BaLiUP₂N (P2₁/m, no. 11) by ML-r²SCAN with spin–orbit coupling → valence spin splitting 0.00 meV
Sr₂Ga₂Se₅ (I-4m2, no. 119) by ML-r²SCAN with spin–orbit coupling → valence spin splitting 0.01 meV
Ca2MgInGaSe6 (P1) by ML-r²SCAN with spin–orbit coupling → valence spin splitting 8.19 meV
Rb2FeNiBr6 (R-3) by ML-r²SCAN with spin–orbit coupling → valence spin splitting 0.00 meV
RbMo6Cl13 (P-1) by ML-r²SCAN with spin–orbit coupling → valence spin splitting 0.00 meV
LiICl (I4/mmm, no. 139) by ML-r²SCAN with spin–orbit coupling → valence spin splitting 0.00 meV
Rb₃TlS₃ (C2/m, no. 12) by ML-r²SCAN with spin–orbit coupling → valence spin splitting 0.00 meV
Li3CrO4F (P-43m) by ML-r²SCAN with spin–orbit coupling → valence spin splitting 0.01 meV